Estimates only: a machine-learned model predicted what each named method would give, and no value below is a calculation or measurement. Some random noise has been added.

In the ML-estimated HSE06 description of the In_{Ge}–N_{i} complex in zinc-blende Si0.5Ge0.5 (an ordered alloy), the E_b (isolated defects minus complex) for neutral pair from neutral constituents is about 1.19 eV.
For substitutional scandium next to interstitial hafnium (Sc(Si)–Hfᵢ) in Si, the binding energy (positive if they attract) (between neutral defects) at the ML-estimated HSE06 level of theory is 2.78 eV.
The ML-estimated HSE06 binding energy (neutral pair from neutral constituents, energy released on pairing) for Ba on Ge's site next to interstitial Nb in zinc-blende SiGe (F-43m, an ordered alloy) is 2.6 eV.
ML-estimated HSE06 predicts the binding energy of the complex (neutral pair from neutral constituents, positive if bound) for the Fe–Ga complex (Fe_i–Ga_Ge) in zinc-blende GeSi (F-43m, ordered mixed crystal) to be 1.0 eV.
With the ML-estimated HSE06 functional, the binding energy (positive if they attract) (between neutral defects) for the Cu-Au pair (Cu_Ge–Au_i) in zinc blende SiGe (compositionally ordered alloy) works out to about 1.39 eV.
The entry for the complex formed by tungsten at the germanium position and ruthenium at an interstitial site in zinc-blende SiGe (ordered alloy phase) records the ML-estimated HSE06 binding energy (positive if they attract) (between neutral defects) as about 1.7 eV.
Applied to the carbon-strontium pair (C_{i}–Sr_{Ge}) in Ge, ML-estimated HSE06 gives the binding energy of the complex for neutral defects (energy cost of separating the pair) as about 2.2 eV.
For an interstitial Pt atom trapped by a complex of one vacancy and one Te on adjoining lattice sites in diamond-cubic Ge (Fd-3m) (remark: all defects neutral), we find the ML-estimated HSE06 stepwise interstitial binding energy to be about 3.1 eV.
With the ML-estimated HSE06 functional, the pairing energy (neutral defects, positive if bound) for the complex formed by Si-site Bi and Ge-site Pd in zincblende Si₀.₅Ge₀.₅ (ordered alloy) works out to 1.5 eV.
We consider the complex formed when an extra C atom between lattice sites joins a vacancy whose nearest neighbours include two Ga in Si-I, for which the ML-estimated HSE06 trap binding energy (last interstitial only, all species neutral, positive if trapped) is 5.1 eV.
For the complex formed by a substitutional F dopant and a substitutional Cd dopant in diamond-cubic Ge (Fd-3m, no. 227), ML-estimated HSE06 gives the E<sub>bind</sub> (neutral defects, positive if bound) as 1.95 eV.
Using ML-estimated HSE06, we find that the complex binding energy (> 0 is attractive) for neutral pair from neutral constituents for the strontium–sodium complex (Sr_Si–Na_Ge) in zincblende GeSi (ordered alloy) is 3.3 eV.
Property: full dissociation energy (cost of separating the cluster into a vacancy and individual dopants, all neutral); system: a vacancy decorated with two As and one Zn on adjacent substitutional sites in germanium; ML-estimated HSE06 value: 4.39 eV.
The ML-estimated HSE06 number for the pairing energy (positive means attraction) for neutral defects of a silicon vacancy adjacent to a cobalt atom occupying a silicon lattice site (VSi–CoSi) in zinc-blende SiGe (an ordered alloy) is 0.7 eV.
The overall cluster binding energy (all species neutral, positive when more stable than the fully separated parts) that ML-estimated HSE06 assigns to a vacant site bordered by one Sn and two Ga in substitutional positions in Si is 3.7 eV.
